# A fitted model's guesses (not calculations)

Within ML-r²SCAN, VCu2Au8 (C2/m) is found to have a minimum plasma frequency of 2.7 eV.
Within ML-r²SCAN, Sr3Ca3MgMnZn2 (P1) is found to have a minimum plasma frequency of 1.6 eV.